Machine-learning estimates, not calculations

compound & space group & system & method & migration barrier [eV] \\
\hline
SiC & F-43m & Mn migration by the vacancy mechanism, 3C, on C's site, paired with a vacancy of C, charge 0 & surrogate r2SCAN meta-GGA & 5.06 \\
Al2O3 & R-3c & P migration by the interstitial mechanism, corundum, charge +3 & ML-estimated HSE06 hybrid DFT & 2.57 \\
CaF2 & Fm-3m, cubic & Au_{i} migration, fluorite-type, singly positive & ML-estimated r2SCAN meta-GGA & 1.22 \\